According to ML-r²SCAN, Ba6RhAgGe2 (#160) has a stiffness coefficient c12 of 15 GPa. At the ML-r²SCAN level, Zr3Ti2TaN6 (#12) shows a reflectivity at the dip wavelength of 33.5 %. According to ML-r²SCAN, VIr14Si (#123) has a spin polarization ratio at the Fermi energy (absolute value) of 2.0 %. According to ML-r²SCAN, Hg2MoO3(TeO3) (Pbcm) has a Young's modulus (Y) of 50 GPa. According to ML-r²SCAN, Nb4ScMnN2 (#187) has a reflectance at a wavelength of 450 nm of 53.0 %. At the ML-r²SCAN level, potassium hexafluorozirconate (#150) shows a centre of the most intense infrared absorption band of 467 1/cm. At the ML-r²SCAN level, Sn2NiO4 (I4/mmm) shows a spin polarization ratio at the Fermi level of -3 %. At the ML-r2SCANh level, SrPt2H3 (P21/m) shows a mass per unit volume of 10.3 g/cc.